Approximate values from a learned model for materials that may not exist (not calculations).

[ML-r²SCAN+D4] CsBa2BiI2 [P-3m1], (11-20) surface: valence band maximum below the vacuum level = 3.36 eV
[ML-r²SCAN+rVV10] calcium orthotellurate [No. 148], (01-12)-oriented surface: valence band maximum below the vacuum level = 4.87 eV
[ML-DFT (r2SCAN)] Be4HfTi3Si4O20 [No. 2], (111)-oriented surface: valence band maximum below the vacuum level = 7.48 eV
[ML-DFT (r2SCAN)] LiMgBi [No. 129], (001)-oriented surface: valence band maximum below the vacuum level = 3.79 eV
[ML-r²SCAN+rVV10] Ag2SiSe3 [No. 44], (100)-oriented surface: valence band maximum below the vacuum level = 5.50 eV
[ML-DFT (r2SCAN)] Ca3Ga4O9 [P-1], (100) surface: valence band maximum below the vacuum level = 5.80 eV
[ML-r²SCAN+U] ZnFeMoO4 [No. 74], (100)-oriented surface: valence band maximum below the vacuum level = 4.58 eV
[ML-DFT (r2SCAN)] GaAs [R-3], (11-20) surface: valence band maximum below the vacuum level = 5.14 eV